Predictions of a model fitted to DFT for real and hypothetical materials:

| compound | theory | remark | formation energy [eV/atom] |
|---|---|---|---|
| a-Zn0.66Ga0.26Ta0.08O1.25 | ML-r2SCAN+rVV10 | a learned potential made the glass | -1.9 |